Estimates for ideal, clean interfaces

PdSi(011) [Pnma]/CaO(100) [Fm-3m] interface / ML-estimated r2SCAN+rVV10 (remark: this method failed a lab check: work of separation) / W_sep: 1.42 J/m2
PrPt2(100) [Fd-3m]/Cu3NbSe4(100) [P-43m] interface / ML-estimated r2SCAN+rVV10 (remark: this method failed a lab check: work of separation) / W_sep: 1.79 J/m2
CaBr2(110) [Pnnm]/Te2SO7(010) [Pmn21] interface / ML-estimated r2SCAN+rVV10 / W_sep: 0.24 J/m2
Ti(0001) deposited on HfSiO4(101) / ML-estimated r2SCAN+rVV10 (remark: this method failed a lab check: a work of adhesion's change between two substrates) / W_sep: 2.4 J/m2
PtGe2(010) [Pnnm]/PdGe(011) [Pnma] interface / ML-estimated r2SCAN+rVV10 / W_sep: 2.1 J/m2
P63/mmc Tl(0001) on Fm-3m ThP(100) / ML-estimated r2SCAN+rVV10 / W_sep: 1 J/m2
Pm-3n Mo3Si(110) on R-3m NaInSe2(10-14) / ML-estimated r2SCAN+rVV10 (remark: this method failed a lab check: work of separation) / W_sep: 2.17 J/m2
Fe2B(101) [I4/mcm]/CdP2(010) [Pna21] interface / ML-estimated r2SCAN+rVV10 (remark: this method failed a lab check: work of separation) / W_sep: 1.65 J/m2
Pd3Te2(010) [Cmcm]/LiOH(001) [P4/nmm] interface / ML-estimated r2SCAN+rVV10 (remark: this method failed a lab check: work of separation) / W_sep: 0.33 J/m2
BaAgSb(10-10) [P63/mmc]/Rb2PbCl6(110) [Fm-3m] interface / ML-estimated r2SCAN+rVV10 / W_sep: 1.61 J/m2
Nb2AlC(10-10) [P63/mmc]/PtCoO2(11-20) [R-3m] interface / ML-estimated r2SCAN+rVV10 / W_sep: 2.44 J/m2
Pm-3n V3Sb(110) on P63/mmc Ru(10-11) / ML-estimated r2SCAN+rVV10 / W_sep: 5.91 J/m2